compound, symmetry, case, theory, surface formation energy [J m-2]
Ca6MgIn5, Cmmm, (110)-oriented surface, ML-r²SCAN, 0.74
Ti5ZnB8, P-6m2, (0001)-oriented surface, ML-r²SCAN, 2.10
La2V5O9, P4/mmm, (001) surface, ML-r²SCAN, 1.41
BaIn4Cd, P6/mmm, (10-12)-oriented surface, ML-GGA-PBEsol, 0.50
Sr3HfO5, Fm-3m, (110)-oriented surface, ML-r²SCAN, 1.01
Mg2O(SO4), C2/m, (10-1) surface, ML-r²SCAN, 0.53
Y6Zn4Co2Si9, Cmcm, (101)-oriented surface, ML-r²SCAN, 1.35
Ba3CaSn2O9, P-3m1, (10-10) surface, ML-r²SCAN, 0.90
GeNd2Si2Se8, C2/c, (100) surface, ML-r2SCAN+rVV10, 0.34
Zn4Zr3Pt, Pmmm, (111) surface, ML-r²SCAN, 1.69
Y2MgZn6, P-3m1, (0001)-oriented surface, ML-r²SCAN, 1.17
Sc4AsO2, Cmcm, (023)-oriented surface, ML-r2SCAN+rVV10, 1.36